# Learned estimates of DFT results for possibly hypothetical materials (not calculations)

With ML-r2SCAN, we obtain for CePd₂Ga [Pnma, orthorhombic] a hydrostatic bulk modulus of 99 GPa.